Estimates from a network trained on simulations for known or invented materials.

When an YGa2/InGaAs2(001) Schottky junction is calculated with ML-r²SCAN with HSE06 band edges (remark: this method failed a lab check), the n-type SBH is -0.28 eV. When a ScRh3/α-Ga2O3(0001) Schottky junction is calculated with ML-r²SCAN with HSE06 band edges (remark: this method failed a lab check), the n-type SBH is 0.26 eV. We ran ML-r²SCAN with HSE06 band edges on Mo3P on 3C-SiC(001) (remark: this method failed a lab check) and found that its n-type SBH is 0.50 eV. We ran ML-r²SCAN with HSE06 band edges on a TaPd3/ZnSe(001) Schottky junction (remark: this method failed a lab check) and found that its n-type SBH is 1.22 eV. We ran ML-r²SCAN with HSE06 band edges on ZrSi2 on ZnTe(110) (remark: this method failed a lab check) and found that its n-type SBH is 1.02 eV. When a LaC2/diamond(100) Schottky junction is calculated with ML-r²SCAN with HSE06 band edges (remark: this method failed a lab check), the n-type SBH is 4.30 eV. We ran ML-r²SCAN with HSE06 band edges on a ScCu2Ga/CdTe(110) Schottky junction (remark: this method failed a lab check) and found that its n-type SBH is -0.13 eV. When a La3In/AlGaAs2(001) Schottky junction is calculated with ML-r²SCAN with HSE06 band edges (remark: this method failed a lab check), the n-type SBH is 0.43 eV. We ran ML-r²SCAN with HSE06 band edges on NbCr2 on BeTe(001) (remark: this method failed a lab check) and found that its n-type SBH is 1.89 eV. We ran ML-r²SCAN with HSE06 band edges on a Ni3B/InAlAs2(110) Schottky junction (remark: this method failed a lab check) and found that its n-type SBH is 0.49 eV. When YRh on diamond(110) is calculated with ML-r²SCAN with HSE06 band edges (remark: this method failed a lab check), the n-type SBH is 4.22 eV. When an Er/β-Ga2O3(010) Schottky junction is calculated with ML-r²SCAN with HSE06 band edges (remark: this method failed a lab check; 4f levels left out), the n-type SBH is 0.08 eV.